Surrogate-model predictions for materials that may not exist (not first-principles results).

[ML-r2SCAN] Au4Ba5 (C2/m): Young's modulus = 26.7 GPa